Neural-network predictions for materials that may not exist

When a BN(110) (F4̄3m)/BaTiO₃(100) (P4mm) stack is calculated with ML-r2SCAN+rVV10 with HSE06 band edges, the VBO (BN − BaTiO₃) is 0.80 eV.
When amorphous Si75Al19Ta6 oxide is calculated with ML-r2SCAN (remark: a learned potential made the glass), the estimated electronic gap counting tail states is 4.28 eV.
When HfTiNb (P3m1) is calculated with ML-r2SCAN, the ΔHf is 0.08 eV per atom.
We ran ML-r2SCAN on tetragonal H₂AlF₅ (P4/mmm, tetragonal) (remark: without LO-TO splitting) and found that its highest Γ-point phonon frequency is 2371 1/cm.
When Sb3Tl on amorphous ZrO2 with 7 O/nm² between them is calculated with ML-r2SCAN (remark: a learned potential made the glass), the work of separation with slabs frozen at the interface geometry is 2.45 J/m².
When a-Si₃₅S₆₅ (at.%) is calculated with ML-r2SCAN with HSE06's shift (remark: a learned potential made the glass; this method failed a lab check), the estimated Tauc-plot optical bandgap is 3.44 eV.
When monoclinic Tl₃Pa₂LiK₂S₈ (P2/m, monoclinic) is calculated with ML-r2SCAN, the r2SCAN electronic dielectric constant is 5.92.
When a-TeO₂–Bi₂O₃–Ga₂O₃ (72.6 mol% TeO₂, 15.9 mol% Bi₂O₃, 11.5 mol% Ga₂O₃) is calculated with ML-r2SCAN+rVV10 (remark: a learned potential made the glass), the mass per unit volume is 6.24 g/cm^3.
We ran ML-r2SCAN on tetragonal Ir₂TiHfY (I4̄m2, tetragonal) and found that its ΔHf is -0.89 eV per atom.
When ML SnS in contact with TiC(100) is calculated with ML-r2SCAN+rVV10 with HSE06 band edges (remark: this method failed a lab check), the n-type barrier height is 1.35 eV.
When bilayer Sb2Se3 is calculated with ML-r2SCAN+rVV10 (remark: this method failed a lab check), the ideal work of separation is 0.302 J/m².
When triclinic PdSnCrLi₂NO₅ (P1̄, triclinic) is calculated with ML-r2SCAN, quasi-harmonic to first order, the αV/3 at room temperature (r2SCAN) is 9.1 ppm/K.